Surrogate-model predictions

Within ML-predicted r²SCAN+rVV10, a β-WP2(010)/β-Mo2N(001) junction is found to have a W_sep of 2.2 J m⁻².
a L12 VRh3(110)/tetragonal CuGaS2(103) junction was studied in ML-predicted r²SCAN+rVV10 (remark: this method failed a lab check: work of separation), where its W_sep equals 2.8 J m⁻².